Estimated by a model fitted to DFT

surrogate HSE06 gives Be on W's site next to Ge on W's site in 2H-WSe2 [P63/mmc] an E_b (energy released on pairing) for Be(W)′ + Ge(W)^× → (Be(W)–Ge(W))′ of 0.33 eV.
estimated HSE06 predicts that N at the O position adjacent to B at the Zn position in wurtzite zinc(II) oxide [P6_3mc] (remark: shallow levels aren't counted) has a (0/+) CTL above the VBM of 0.68 eV.
surrogate HSE06 predicts that a vacancy of C next to interstitial Co in C [Fd-3m] has an E_b (energy released on pairing) for V(C)′ + Co(i)^• → (V(C)–Co(i))^× of 5.41 eV.
ML-estimated HSE06 gives interstitial Pt (Pt(i)) diffusion in germania [P4_2/mnm] (rutile, q=0) a migration barrier of 0.82 eV.
ML-predicted HSE06 predicts that an interstitial Mn atom adjacent to an interstitial Be atom in m-hafnia has an E_b (energy released on pairing) for Be(i)^•• + Mn(i)^• → (Be(i)–Mn(i))^••• of -0.1 eV.
estimated HSE06 predicts that C on O's site next to interstitial Co in rhombohedral LaAlO3 [R-3c] has an E_b (energy released on pairing) for neutral pair from neutral constituents of 2.74 eV.
estimated HSE06 predicts that Mn on Zn's site next to Sr on In's site in InGaZnO4 [P2/m] (an ordered alloy) has an E_b (energy released on pairing) for Mn(Zn)^•• + Sr(In)^× → (Mn(Zn)–Sr(In))^•• of 0.67 eV.
estimated HSE06 predicts that O on the Al site adjacent to C at the O position in α-aluminum oxide (remark: shallow levels aren't counted) has a (3+/4+) CTL above the VBM of 1.23 eV.
surrogate HSE06 predicts that P on Al's site next to a vacancy of N in wurtzite AlN [P63mc] has an E_b (energy released on pairing) for P(Al)^× + V(N)^× → (P(Al)–V(N))^× of 2.38 eV.
ML-predicted HSE06 gives an interstitial vanadium atom adjacent to Mn at the Ga position in wurtzite gallium(III) nitride an E_b (energy released on pairing) for p-type limit, E_F = E_v of -0.66 eV.
ML-HSE06 predicts that Ti at the Zr position adjacent to Ti at the Zr position in baddeleyite (zirconium dioxide) (remark: shallow levels aren't counted) has a (−/0) CTL above the VBM of 3.68 eV.
ML-estimated HSE06 predicts that an interstitial Na atom adjacent to an interstitial F atom in silicon-I (remark: shallow levels aren't counted) has a (0/2+) CTL above the VBM of 0.32 eV.
ML-predicted HSE06 gives Sn on Si's site next to Y on Si's site in alpha-quartz SiO2 [P3221] an E_b (energy released on pairing) for neutral pair from neutral constituents of 0.27 eV.
ML-HSE06 predicts that an interstitial vanadium atom adjacent to an interstitial H atom in cubic indium(III) oxide (remark: shallow levels aren't counted) has a (2+/3+) CTL above the VBM of 1.93 eV.
surrogate HSE06 gives Ca at the C position adjacent to B at the C position in 4H-silicon carbide [P6_3mc] (remark: shallow levels aren't counted) a (+/2+) CTL above the VBM of 0.56 eV.
estimated HSE06 predicts that Y at the In position adjacent to Hf at the In position in zinc blende indium(III) phosphide [F-43m] has an E_b (energy released on pairing) for Hf(In)^• + Y(In)^× → (Hf(In)–Y(In))^• of 0.02 eV.
surrogate HSE06 gives an interstitial C atom adjacent to an interstitial C atom in cubic calcium fluoride an E_b (energy released on pairing) for C(i)′ + C(i)^× → (C(i)–C(i))′ of 1.67 eV.
ML-predicted HSE06 gives Si at the Ga position adjacent to C at the P position in cubic gallium(III) phosphide an E_b (energy released on pairing) for C(P)′ + Si(Ga)^• → (C(P)–Si(Ga))^× of 0.61 eV.
estimated HSE06 gives Hf at the Mo position adjacent to Al at the Mo position in 2H-molybdenum disulphide [P6_3/mmc] an E_b (energy released on pairing) for Al(Mo)′ + Hf(Mo)^× → (Al(Mo)–Hf(Mo))′ of 0.3 eV.
ML-estimated HSE06 predicts that an interstitial C atom adjacent to Te at the O position in β-gallium(III) oxide has an E_b (energy released on pairing) for neutral pair from neutral constituents of 0.3 eV.
ML-HSE06 gives C on O's site next to Ta on Ti's site in rutile TiO2 [P42/mnm] an E_b (energy released on pairing) for C(O)^•••• + Ta(Ti)^• → (C(O)–Ta(Ti))^••••• of -0.09 eV.
ML-estimated HSE06 predicts that an interstitial Li atom adjacent to Na at the La position in hexagonal lanthana [P-3m1] has an E_b (energy released on pairing) for neutral pair from neutral constituents of 4.37 eV.
ML-predicted r²SCAN predicts that interstitial As (As(i)) diffusion in zinc(II) selenide [F-43m] (zinc-blende, q=-1) has a migration barrier of 0.75 eV.
ML-predicted r²SCAN predicts that F migration by the interstitial mechanism in CdTe [F-43m] (zinc-blende, charge -1) has a migration barrier of 0.92 eV.